Machine-learning estimates, not calculations

- monoclinic ZrO2 (space group P21/c), B on Zr's site next to Ni on Zr's site: ML-HSE06 hybrid DFT pairing energy (positive if bound) for B$_{Zr}$ (q = -1) + Ni$_{Zr}$ (q = -2) -> (B$_{Zr}$-Ni$_{Zr}$) (q = -3) 0.13 eV
- ZnO (zinc oxide), Ge-Zn pair (Ge$_{Zn}$–Zn$_{i}$): surrogate HSE06 hybrid DFT pairing energy (positive if bound) for Fermi level in the middle of the gap -1.58 eV
- theta-alumina, Cl-Cu pair (Cl$_{O}$–Cu$_{i}$): estimated HSE06 hybrid DFT pairing energy (positive if bound) for Cl$_{O}$ (q = +1) + Cu$_{i}$ (q = -1) -> (Cl$_{O}$-Cu$_{i}$) (q = 0) 1.36 eV
- Si (silicon), Se-Cr pair (Se$_{Si}$–Cr$_{i}$): ML-predicted HSE06 hybrid DFT pairing energy (positive if bound) for Se$_{Si}$ (q = 0) + Cr$_{i}$ (q = +1) -> (Se$_{Si}$-Cr$_{i}$) (q = +1) 0.87 eV
- beta-silicon nitride, Hf-Ta pair (HfSi–TaSi): estimated HSE06 hybrid DFT pairing energy (positive if bound) for Hf$_{Si}$ (q = 0) + Ta$_{Si}$ (q = 0) -> (Hf$_{Si}$-Ta$_{Si}$) (q = 0) 0.54 eV
- monoclinic hafnium oxide, hafnium divacancy (VHf–VHf): surrogate HSE06 hybrid DFT pairing energy (positive if bound) for V$_{Hf}$ (q = -2) + V$_{Hf}$ (q = -1) -> (V$_{Hf}$-V$_{Hf}$) (q = -3) 1.54 eV
- quartz (silica) (space group P3$_2$21, No. 154), Cu-O pair (Cu$_{Si}$–O$_{i}$): ML-estimated HSE06 hybrid DFT pairing energy (positive if bound) for Cu$_{Si}$ (q = -3) + O$_{i}$ (q = -2) -> (Cu$_{Si}$-O$_{i}$) (q = -5) -2.74 eV
- 4H-silicon carbide, Cr-F pair (Cr$_{i}$–F$_{i}$): ML-HSE06 hybrid DFT pairing energy (positive if bound) for Cr$_{i}$ (q = +2) + F$_{i}$ (q = +1) -> (Cr$_{i}$-F$_{i}$) (q = +3) 0.07 eV
- cubic boron nitride, S-Be pair (S$_{N}$–Be$_{i}$): ML-estimated HSE06 hybrid DFT pairing energy (positive if bound) for S$_{N}$ (q = +1) + Be$_{i}$ (q = +2) -> (S$_{N}$-Be$_{i}$) (q = +3) -1.74 eV
- InGaZnO$_4$ (IGZO) (space group P2/m, No. 10), Fe-F pair (Fe$_{Zn}$–F$_{i}$), ordered alloy phase: ML-estimated HSE06 hybrid DFT pairing energy (positive if bound) for Fe$_{Zn}$ (q = +1) + F$_{i}$ (q = -1) -> (Fe$_{Zn}$-F$_{i}$) (q = 0) 0.62 eV
- GaN (gallium nitride), Be-Be pair (Be$_{i}$–Be$_{i}$): surrogate HSE06 hybrid DFT pairing energy (positive if bound) for Be$_{i}$ (q = +2) + Be$_{i}$ (q = +2) -> (Be$_{i}$-Be$_{i}$) (q = +4) -1.53 eV
- AlN (aluminum nitride), Te-Y pair (TeN–YAl): surrogate HSE06 hybrid DFT pairing energy (positive if bound) for neutral pair from neutral constituents 0.43 eV